# Estimates from a network trained on simulations for materials that may not exist

With ML-r2SCAN, we obtain for EuZn2B2 (P2/m) a cohesive energy with spin-orbit coupling of 3.79 eV/atom.
Calculations on the yttrium bismuth antimonide Y₃BiSb₂ (C2/c) with ML-r²SCAN+rVV10 yield an interband ε2 (1.25 eV) of 13.1.
Calculations on CsBaYCl6 (P-31c) with ML-r²SCAN + spin-orbit coupling yield a valence spin splitting coefficient α of 0.0000 eV Å.
Calculations on LaCuIrPdF₁₁ (Pc) with ML-r2SCAN yield a total infrared intensity of 4044 km/mol.